Surrogate-model predictions

Compound  System  Functional  Result
m-HfO2  Mg-Cr pair (Mg_{Hf}–Cr_{i})  ML-estimated HSE06  E_b for Mg_{Hf}^2- + Cr_{i}^+ ⇌ (Mg_{Hf}–Cr_{i})^- (positive means attraction) 1.28 eV
hexagonal BN  Li-N pair (Li_{B}–N_{B})  ML-estimated HSE06  E_b for Li_{B}^2- + N_{B}^0 ⇌ (Li_{B}–N_{B})^2- (positive means attraction) 0.99 eV
monoclinic Ga2O3  P-Se pair (P_{Ga}–Se_{O})  surrogate HSE06  E_b for P_{Ga}^2+ + Se_{O}^2+ ⇌ (P_{Ga}–Se_{O})^4+ (positive means attraction) -1.14 eV
cubic AsB  Al-Lu pair (Al_{B}–Lu_{B})  ML-estimated HSE06  E_b for Al_{B}^0 + Lu_{B}^0 ⇌ (Al_{B}–Lu_{B})^0 (positive means attraction) -0.08 eV